According to ML-HSE, Sn5Si11 [P1, triclinic] has an estimated band-gap energy of 0.9 eV.